Ba2Ca2SbPO (I4mm)
functional: ML-r2SCAN+rVV10
transverse contraction ratio: 0.23

TaNbIr6 (Fm-3m)
functional: ML-r²SCAN
volume per atom: 15 Å³ per atom

ScSr2 (Imma)
functional: ML-r²SCAN
resistivity scaling figure of merit ρλ for the best axis: 35 ×10⁻¹⁶ Ω m²

Cd2NbN3 (Cmce)
functional: ML-r²SCAN
m_h* (∥ c): 1.5 m_0